crystal, symmetry, case, method, remark, result
Ba₂PtAgZn, P2₁/m, -, ML-r2SCAN, -, shear modulus μ 10.3 GPa
Cu₂PdAl(212), P4/mmm, -, ML-r²SCAN+rVV10, -, workfunction 4.64 eV
K2Mg3Te4, C222, -, ML-r²SCAN+rVV10, -, static dielectric constant ε0 9.3
amorphous In47Zn34Sn19 oxide, -, -, ML-r²SCAN+rVV10, a learned potential made the glass, mass density 6.51 g cm⁻³
amorphous Al68Mg26Cu6 oxide, -, -, ML-r2SCAN, a learned potential made the glass, static dielectric constant ε0 8.9
HfRhIr(111), P4/mmm, -, ML-r2SCAN, -, workfunction 4.38 eV
Pd6N, C2/c, (110) surface, ML-PBEsol, -, workfunction 4.93 eV
La2Y3Mg15, Pmn21, (120) surface, an ML model of the study of adsorption in HSE06+D4 (starting from r²SCAN's structures), -, CO adsorption energy (HSE06+D4) -2.39 eV
amorphous Ga20S47Hf33, -, -, ML-r²SCAN with HSE06's shift, a learned potential made the glass; this method failed a lab check, predicted Tauc gap energy ET 2.43 eV
AlAs0.875P0.125/GaAs0.5P0.5 on GaAs(110), -, -, ML-HSE06 with spin–orbit coupling, this method failed a lab check, conduction band offset ΔEc (positive if lower in AlAs₀.₈₇₅P₀.₁₂₅) 0.13 eV
TlCu₃Ni₃Ga(P₂O₇)₄, P1, -, ML-r²SCAN+U, -, predicted bandgap energy 1.26 eV
K₂Ca₆Si₄O₁₅, P2/c, point defect Li_Ca, ML-r²SCAN with HSE06 band edges, further charges may be stable, (-/0) level relative to the valence band maximum 1.46 eV
As₈Se₃S₁₃, R3, -, ML-r2SCAN, -, bulk modulus K 9.9 GPa
InGaAlP3, Imm2, Sn on Ga's site, ML-r²SCAN+rVV10 with HSE06 band edges, further charges may be stable, (-/0) level relative to the valence band maximum 2.10 eV
melt-quenched amorphous Hf₁₂.₂Zr₁₀.₃Al₇.₇Mg₆.₆O₆₃.₂, -, -, ML-r²SCAN+rVV10, a learned potential made the glass, Young's modulus 142 GPa
ZnMnSeO₆, P312, "point defect V_O[0], O-rich limit", ML-r2SCAN, -, energy of formation 2.58 eV
La4GeTe2S, P2/m, -, ML-r²SCAN+rVV10, -, shear modulus μ 36.0 GPa
Pmn21 Cu2ZnSiS4(110) on P63/mmc Ru(10-10), -, -, ML-r²SCAN+rVV10, this method failed a lab check, separation work 2.04 J m⁻²
Pd4Sb, I4/m, -, ML-r2SCAN, -, predicted bandgap energy 0.00 eV
yttrium oxyfluoride (YOF), P4/nmm, "point defect O_F, Δμ at the growth limit of lowest defect ΔHf", ML-r²SCAN with HSE06 band edges, further charges may be stable, formation energy with the Fermi level at midgap -1.09 eV
Mn₉Zn₂Cu₃Si₂, P2₁/m, -, ML-r2SCAN, -, shear modulus μ 55 GPa
CrNi₂Rh₅, I4/mmm, -, ML-r2SCAN, -, predicted bandgap energy 0.00 eV
PbMg₃₈S₃₉, I4/m, -, ML-HSE06, -, predicted bandgap energy 3.06 eV
"rhombohedral KPrTe₂(0001)/orthorhombic Cu₂CdGeS₄(010), coincidence cell 2", -, -, ML-r²SCAN+rVV10, this method failed a lab check, separation work 0.25 J m⁻²
BaMgDy4O8, Pmc21, -, ML-PBE0, -, optical dielectric constant 3.76
ScRhGa₃(101), Pnma, -, ML-r2SCAN, -, workfunction 4.08 eV
Mg₂AlSbO₆, P-1, calculated at 300 K, ML-r2SCAN, -, isotopically pure lattice thermal conductivity 11.5 W/m-K
Be2Cr2Bi2Mo5O26, C2/c, -, ML-r2SCAN, -, electron band mass 11.1 m_0
"melt-quenched amorphous gallium-silicon-tellurium-sulfur (15 at.% Ga, 12 at.% Si, 30 at.% Te and 43 at.% S)", -, -, ML-r²SCAN+D3, a learned potential made the glass, predicted electronic gap not counting tail states 1.35 eV
"a-SiO₂/(Cs,Zr)Ox/a-HfO₂ (Cs:Zr = 75:25 in the interlayer)", -, -, ML-r2SCAN, a learned potential made the glass; this method failed a lab check; the HfO2 is largely crystalline, threshold voltage shift ΔVth -1.700 V
Os(0001)/MoSi-terminated Mo₃Si(001), -, -, ML-r²SCAN+rVV10, this method failed a lab check, ideal work of separation (W_sep) 4.77 J m⁻²
Mg₂Pd₃In(10-110), R-3m, -, ML-r2SCAN, -, workfunction 4.03 eV